Estimates, from a fitted model

Columns: ML-estimated band gap [eV]; ML-estimated bulk modulus [GPa]; ML-estimated highest optical phonon frequency [cm^-1]
NaZn2GaS4 | 3.50, 56, 379
Te0.95Se0.05 | 0.36, 20.1, 158
SrBe2P2 | 1.65, 76, 561
RbPSe2 | 1.99, 14.8, 429
Ga1.2Ag0.53Se2.47 | 1.90, 41.6, 262
H2Ti6O2.6Se10.4 | 0.48, 34.5, 1138
Cs2AgTaSe4 | 2.29, 14.9, 282
CsNbTe2O7 | 3.70, 38.2, 897
RhSnTe | 0.60, 108, 233
ZrSe1.94S0.06 | 1.13, 36.0, 273
ScCrPbO4 (Pnma) | 2.18, 133, 707
Na0.9As0.1DySe2 | 2.39, 43.3, 195
Cu0.635Ga0.61Ge0.3496Si0.0304S2 | 2.38, 62, 457
CdPAgS4 | 2.71, 38.7, 536
Cu3NbS1.8Se2.2 | 2.24, 41.9, 409
Nd3FeO6 | 2.83, 142, 640
Dy(InSe2)3 | 1.08, 49.0, 220
Cs0.5Rb0.5I (Pm-3m) | 5.82, 12.3, 72.7
Nd3NiAlS7 (P6_3) | 1.79, 66, 461
Na3Mo2BrO7 (P6_3/mmc) | 3.82, 37.9, 929
ZnIn4As4O | 0.59, 65, 409
InGaNiO4 | 2.94, 186, 705
CsMn2Se6 | 1.42, 20.6, 274
CsTb9(Mg2Se9)2 | 2.10, 52, 264